Estimates for ideal, clean interfaces

At the ML-predicted r²SCAN+rVV10 level, Pnma Ca2Ge(100) on I41/amd LuPO4(110) shows a separation work of 0.7 J m-2.

According to ML-predicted r²SCAN+rVV10, Im-3m V(100) on R-3m HgIn(01-12) has a separation work of 2.8 J m-2.

According to ML-predicted r²SCAN+rVV10, the interface between Pt(001) and CeO₂(110) (fluorite structure) (remark: this method failed a lab check: a work of adhesion's change between two substrates) has an ideal work of separation (W_sep) of 1.7 J m-2.

At the ML-predicted r²SCAN+rVV10 level, W(100) (Im3̄m)/tetragonal BaSe₃(001) (remark: this method failed a lab check: work of separation) shows a separation work of 3 J m-2.

At the ML-predicted r²SCAN+rVV10 level, P63/mmc Co(10-10) on Fm-3m La(100) shows a separation work of 3.6 J m-2.

At the ML-predicted r²SCAN+rVV10 level, hexagonal Cd(101̄0)/tetragonal Nb₃B₂(111) shows a separation work of 2.6 J m-2.

According to ML-predicted r²SCAN+rVV10, tetragonal Pd₄Se(100)/orthorhombic LaGaO₃(100) (remark: this method failed a lab check: work of separation) has a separation work of 1.4 J m-2.

At the ML-predicted r²SCAN+rVV10 level, cubic Ti₃AlN(100)/rhombohedral LiRhO₂(101̄4) (remark: this method failed a lab check: work of separation) shows a separation work of 4.2 J m-2.

According to ML-predicted r²SCAN+rVV10, Pd(001) on Ta2C(01−11) (anti-CdI2 structure) (remark: this method has passed no lab check, and failed one on pairs that react) has an ideal work of separation (W_sep) of 4.3 J m-2.

At the ML-predicted r²SCAN+rVV10 level, rhombohedral Sb(0001)/monoclinic TaON(100) (remark: this method failed a lab check: work of separation) shows a separation work of 0.4 J m-2.

At the ML-predicted r²SCAN+rVV10 level, P4/nmm ZrS(001) on I4/mmm Y2BiO2(001) shows a separation work of 1.6 J m-2.

According to ML-predicted r²SCAN+rVV10, I4/mcm Ta5Si3(110) on Pm-3m TmAu(111) has a separation work of 3.2 J m-2.